Machine-learning estimates, not calculations

## wurtzite GaN (P63mc), Ba on Ga's site next to S on N's site
ML-predicted HSE06 results
binding energy (positive if they attract) (between neutral defects): 2.73 eV

## MgO (Fm-3m), Na migration by the interstitial mechanism, rock-salt, charge +1
ML-estimated r²SCAN results
migration barrier: 1.07 eV

## zinc blende aluminum arsenide (No. 216), diffusion of arsenic-site fluorine via arsenic vacancies, 3+ charge state
ML-predicted r²SCAN results
migration barrier: 2.63 eV

## alpha-quartz silica, complex of a carbon substitutional on silicon and an arsenic substitutional on oxygen
estimated HSE06 results
binding energy (positive if they attract) (Fermi level at the conduction band's bottom): 1.34 eV

## silicon-I, complex of a beryllium interstitial defect and a substitutional bismuth impurity
estimated HSE06 results
binding energy (positive if they attract) (between neutral defects): 0.46 eV

## cubic Y2O3 (Ia-3), Na on Y's site next to Zr on Y's site
ML-estimated HSE06 results
remark: shallow levels aren't counted
transition level above valence band (-1/-2): 5.59 eV

## IGZO (No. 10), complex of a tellurium substitutional on oxygen and a magnesium substitutional on indium, ordered alloy
ML-estimated HSE06 results
remark: shallow levels aren't counted
transition level above valence band (0/-1): 1.71 eV

## bixbyite indium oxide (No. 206), Hfᵢ diffusion, 2+ charge state
estimated r²SCAN results
migration barrier: 2.03 eV

## cubic ceria, complex of a tantalum substitutional on cerium and an iron substitutional on cerium
ML-HSE06 results
remark: shallow levels aren't counted
transition level above valence band (+1/0): 1.54 eV

## ZrO2 (P21/c), Re migration by the interstitial mechanism, monoclinic, charge +1
surrogate r²SCAN results
migration barrier: 3.05 eV

## ordered zinc blende SiGe (No. 216), Pᵢ diffusion, neutral charge state
ML-r²SCAN results
migration barrier: 0.64 eV

## orthorhombic disilicon dinitride oxide (No. 36), Geᵢ diffusion, 4+ charge state
ML-predicted r²SCAN results
migration barrier: 1.28 eV

## ferroelectric orthorhombic hafnium oxide, complex of a lanthanum substitutional on hafnium and an arsenic substitutional on hafnium
surrogate HSE06 results
remark: shallow levels aren't counted
transition level above valence band (-2/-4): 4.97 eV

## wurtzite AlN (P63mc), Be on Al's site next to interstitial Li
estimated HSE06 results
remark: shallow levels aren't counted
transition level above valence band (+1/0): 0.29 eV

## fluorite calcium fluoride, complex of a nitrogen interstitial defect and an aluminum substitutional on calcium
surrogate HSE06 results
binding energy (positive if they attract) (Al_Ca(+1) + N_i(0) → Al_Ca–N_i(+1)): 0.7 eV

## hexagonal lanthanum oxide, complex of a scandium substitutional on lanthanum and a carbon substitutional on oxygen
ML-HSE06 results
binding energy (positive if they attract) (between neutral defects): 0.71 eV